Estimated by a model fitted to DFT

Within surrogate HSE, C on O's site next to a vacancy of Ga in β-Ga2O3 [C2/m] (remark: shallow levels aren't counted) is found to have a (−1/−3) level relative to the valence band maximum of 4.07 eV.
The Bi–Sb complex (BiC–SbC) in 3C-CSi [F4̄3m, No. 216] was studied in ML-estimated HSE (remark: shallow levels aren't counted), where its (+1/0) level relative to the valence band maximum equals 2.16 eV.
The Ge–S complex (GeZr–SO) in baddeleyite (O₂Zr) was studied in estimated HSE (remark: shallow levels aren't counted), where its (0/−2) level relative to the valence band maximum equals 4.09 eV.
The Ta–Ti complex (TaMo–TiMo) in molybdenite (MoS₂) [P6₃/mmc, No. 194] was studied in surrogate HSE (remark: shallow levels aren't counted), where its (−1/−2) level relative to the valence band maximum equals 0.61 eV.
The P–Cl complex (P_N–Clᵢ) in GaN was studied in ML-estimated HSE (remark: shallow levels aren't counted), where its (0/−1) level relative to the valence band maximum equals 2.62 eV.
Within estimated HSE, the Sc–Cu complex (Sc_Ce–Cuᵢ) in ceria (CeO₂) (remark: shallow levels aren't counted) is found to have a (+1/0) level relative to the valence band maximum of 2.08 eV.
Be on Al's site next to C on Al's site in α-Al2O3 [R-3c] was studied in estimated HSE (remark: shallow levels aren't counted), where its (0/−1) level relative to the valence band maximum equals 5.25 eV.
Within surrogate HSE, the Si–H complex (Si_S–Hᵢ) in 2H-S₂W [P6₃/mmc, No. 194] (remark: shallow levels aren't counted) is found to have a (+1/−1) level relative to the valence band maximum of 0.18 eV.
The Mg–Si complex (MgAl–SiLa) in rhombohedral AlLaO₃ was studied in ML-estimated HSE (remark: shallow levels aren't counted), where its (+3/+2) level relative to the valence band maximum equals 0.18 eV.
Within ML-estimated HSE, Cu on Hf's site next to Fe on Hf's site in HfZrO4 [Pc] (an ordered alloy) (remark: shallow levels aren't counted) is found to have a (−3/−4) level relative to the valence band maximum of 3.2 eV.
The Mg–vacancy complex (MgSi–VO) in hafnon (HfO₄Si) was studied in ML-estimated HSE (remark: shallow levels aren't counted), where its (0/−2) level relative to the valence band maximum equals 4.7 eV.
The Si–W complex (SiB–WB) in h-BN [P6₃/mmc, No. 194] was studied in ML-estimated HSE (remark: shallow levels aren't counted), where its (0/−1) level relative to the valence band maximum equals 4.39 eV.
Within surrogate HSE, N on O's site next to interstitial Ni in hexagonal La2O3 [P-3m1] (remark: shallow levels aren't counted) is found to have a (+4/+3) level relative to the valence band maximum of 1.52 eV.
Within surrogate HSE, the Sc–N complex (Sc_Si–Nᵢ) in Si (remark: shallow levels aren't counted) is found to have a (0/−1) level relative to the valence band maximum of 1.06 eV.
The B–Mn complex (B_Ge–Mnᵢ) in alpha-quartz GeO₂ was studied in ML-estimated HSE (remark: shallow levels aren't counted), where its (0/−1) level relative to the valence band maximum equals 5.42 eV.
Within ML-HSE, the F–Ni complex (F_O–Niᵢ) in bixbyite In₂O₃ [Ia3̄, No. 206] (remark: shallow levels aren't counted) is found to have a (+3/+2) level relative to the valence band maximum of 1.66 eV.